Estimates from a network trained on simulations for possibly hypothetical materials (not simulated directly).

Calculations on the interface of YₓBi₁₋ₓGaO₃ (x = 0.5) with KNbO₃ grown on KNbO₃(001) with an ML model of a dielectric-dependent hybrid with spin–orbit coupling (remark: this method failed a lab check) yield a conduction band offset E_c(KNbO₃) − E_c(Y₀.₅Bi₀.₅GaO₃) of -1.9 eV.

With ML-r2SCAN, we obtain for Sr₂CaNi₉B₃Pt₃ (P6/mmm, hexagonal) a predicted electronic band gap of 0.0 eV.

With ML-r2SCAN, we obtain for GdGaGe (P4/mmm, tetragonal) a resistivity ρ at 300 K of 34 μΩ·cm.

With ML-r2SCAN, we obtain for the boron–manganese anti-site defect pair in YMn₂BiB₃ (Cmce, orthorhombic) (charge: 0) an E_f (close antisite pair) of 3.2 eV.

With ML-r²SCAN+rVV10 with HSE06 band edges, we obtain for a hexagonal MgB₂(10-11) contact on cubic AlP(110) (remark: this method failed a lab check) an n-type barrier height of 0.7 eV.

With ML-r²SCAN+U, we obtain for NiP₂O₇ (P2₁, monoclinic) (at 300 K) a lattice thermal conductivity without isotope scattering of 5 W m-1 K-1.

With ML-r²SCAN with HSE06 band edges, we obtain for RhGa on Si(111) (remark: this method failed a lab check) an n-type barrier height of 0.7 eV.

Calculations on MgZnTeS (R3m) with ML-r²SCAN+rVV10 yield an isotopically pure average lattice thermal conductivity at room temperature (r2SCAN, BTE) of 16 W m-1 K-1.

With ML-r²SCAN+rVV10, we obtain for MnZnH₄S₄ (P1, triclinic) an electron effective mass m* of 3 m0.

Calculations on Cuᵢ diffusion in LaCuOTe (P4/nmm, tetragonal) (ion charge: 1, path: the easiest) with ML-HSE06 on a learned potential's paths yield a migration barrier E_m of 0.0 eV.

With ML-r2SCAN, we obtain for Ta5NiGa3 (P63/mcm) a formation energy from the elements of -0.3 eV atom⁻¹.

Calculations on SnS monolayer on a Zn(0001) electrode with ML-r²SCAN+rVV10 yield a rigid work of separation of 0.5 J m-2.

Calculations on Sr₂IrZn₃Al₄ (P-4m2, tetragonal) with ML-r2SCAN yield a bulk modulus K of 68 GPa.

Calculations on the largely disordered ReTa–a-HfO₂ interface with ML-r2SCAN (remark: a learned potential made the glass) yield an unrelaxed work of adhesion of 3.7 J m-2.

Calculations on the (11-20) surface of La2AlRhO6 (R-3) with ML-r2SCAN yield an ionisation energy of 5.2 eV.

Calculations on a neutral vacancy on the vanadium sublattice in V₂Mn₃Ge₂ (R3m, rhombohedral) (V-rich) with ML-r2SCAN yield a defect formation energy of 1.2 eV.

Calculations on BiOI monolayer on a TaSe₂ electrode with ML-r²SCAN+rVV10 yield a rigid work of separation of 0.2 J m-2.

Calculations on fluorine replacing selenium in RuSeS (P2₁3, cubic) with ML-HSE06 (remark: further charges may be stable) yield a trap level E_t − E_v (0/+1) of 1.2 eV.

Calculations on TiC (Fm-3m, cubic) with ML-r2SCAN yield a direction-averaged coefficient of linear thermal expansion (CLTE) at room temperature of 6 ×10⁻⁶ K⁻¹.

Calculations on PrHfFe4Ag2O (R-3m) with ML-r2SCAN yield a resistivity ρ at 300 K of 64 μΩ·cm.

With ML-r²SCAN+rVV10 with HSE06 band edges, we obtain for tetragonal ZnSiAs₂(100) on a cubic GaAs(100) substrate, coincidence cell 4 a valence band offset E_v(ZnSiAs₂) − E_v(GaAs) of -0.2 eV.

With ML-HSE06, we obtain for a (30-1)-oriented surface of RbF₂ (C2/c, monoclinic) (from the bulk band edges) an ionisation energy of 8.6 eV.

With an ML model of a dielectric-dependent hybrid with spin–orbit coupling, we obtain for the interface of KₓNa₁₋ₓTaO₃ (x = 0.5) with SrZrO₃ grown on SrZr₀.₂₅Ti₀.₇₅O₃(001) (remark: this method failed a lab check) a conduction band offset E_c(SrZrO₃) − E_c(K₀.₅Na₀.₅TaO₃) of 1.8 eV.

With ML-HSE06 with spin–orbit coupling, we obtain for the interface of AlAs₁₋ₓPₓ (x = 0.5625) with ZnS₁₋ₓTeₓ (x = 0.3125) grown on ZnSe(001) (remark: this method failed a lab check) a conduction band offset E_c(ZnS₀.₆₈₇₅Te₀.₃₁₂₅) − E_c(AlAs₀.₄₃₇₅P₀.₅₆₂₅) of 0.2 eV.

With ML-r2SCAN, we obtain for crystalline Bi3Ru on amorphous HfO2 (remark: a learned potential made the glass; this method failed a lab check) an effective work function of 4.4 eV.

With ML-RPBE, we obtain for a (0001)-oriented surface of Ba₃YTc₂O₉ (P6₃/mmc, hexagonal) a RPBE ΔE_ads(*Cl) of -2.2 eV.

With ML-HSE06, we obtain for MgSi₂O₅ (P-1, triclinic) a clamped-ion dielectric permittivity ε(∞) of 2.7.

Calculations on a hexagonal Co(0001) contact on rhombohedral ZnSnF₆(01-12) with ML-r²SCAN+rVV10 with HSE06 band edges (remark: this method failed a lab check) yield an n-type barrier height of 0.6 eV.

Calculations on the interface of GaAs with In₀.₁₈₇₅Al₀.₀₆₂₅Ga₀.₇₅As grown on InP(110) with ML-HSE06 with spin–orbit coupling (remark: this method failed a lab check) yield a valence band offset E_v(GaAs) − E_v(In₀.₁₈₇₅Al₀.₀₆₂₅Ga₀.₇₅As) of 0.1 eV.

Calculations on LiPrSn (P6₃mc, hexagonal) with ML-r2SCAN yield a bare plasma frequency ω_pl of 1.5 eV.

Calculations on amorphous Ge25In75 with ML-r²SCAN with HSE06's shift (remark: a learned potential made the glass; this method failed a lab check) yield a predicted E_Tauc of 0.6 eV.

With an ML model of a dielectric-dependent hybrid with spin–orbit coupling, we obtain for the interface of SrₓCa₁₋ₓHfO₃ (x = 0.5) with K₀.₅Ag₀.₅Ta₀.₂₅Nb₀.₇₅O₃ grown on LaSc₀.₅In₀.₅O₃(001) (remark: this method failed a lab check) a conduction band offset E_c(K₀.₅Ag₀.₅Ta₀.₂₅Nb₀.₇₅O₃) − E_c(Sr₀.₅Ca₀.₅HfO₃) of -2.9 eV.